formula	space group	case	theory	remark	result
Na2ErWO4(PO4)	Ibca	-	ML-r²SCAN	-	effective mass of electrons 3.8 m_e
barium hexafluorohafnate (BaHfF6)	No. 225	-	ML-r²SCAN	-	predicted bandgap 7.68 eV
VCoSi/N-terminated diamond(110)	-	-	ML-r²SCAN	-	interface energy 5.07 J m⁻²
Cu2ZnSiTe4(103) covered by Nb3Ge(111)	-	-	ML-r²SCAN+rVV10	this method failed a lab check	interfacial work of separation 2.63 J m⁻²
barium tetragermanate (BaGe4O9)	No. 150	neutral vacant germanium site, in the germanium-rich limit	ML-r²SCAN	-	formation enthalpy 9.23 eV
SrZrO3/SrSnO3 heterojunction on a (001) Sr0.5Pb0.5HfO3 substrate	-	-	an ML model of a dielectric-dependent hybrid with spin–orbit coupling	this method failed a lab check	VBO (SrZrO3 − SrSnO3) 0.07 eV
amorphous SiO2/HfO2 with a mixed-oxide dipole layer (50% La, 50% V, 3.6×10¹⁴ cations/cm²)	-	-	ML-r²SCAN	a learned potential made the glass; this method failed a lab check; the HfO2 is largely crystalline	V_th shift -0.386 V
Cs3PO3F2	No. 42	-	ML-HSE06	-	predicted bandgap 6.12 eV
amorphous Te60Zr37N3 oxide	-	-	ML-r²SCAN+rVV10	a learned potential made the glass	Young's modulus 58 GPa
InBi/InAs(100)	-	-	ML-r²SCAN	-	interface energy 0.40 J m⁻²
TaSe2 contact to single-layer arsenene	-	-	ML-r²SCAN+rVV10 with HSE06 band edges	this method failed a lab check	electron Schottky barrier 1.68 eV
RbZn4P3	No. 123	(104) facet	ML-r²SCAN	-	ionization potential (IP) 3.83 eV